Rough figures, taken from calculations and perturbed at random

{"compound": "BAs", "system": "K interstitial with charge +1, zinc-blende", "method": "approximate r2SCAN", "long-range migration barrier (in all three dimensions) [eV]": 1.44}